These calculated values have been blurred a little, so none is exact

approximate HSE gives the W_{Hf}-H_{i} associate in monoclinic hafnium(IV) oxide (space group P21/c) a transition level above valence band (0/-1) of 4.86 eV.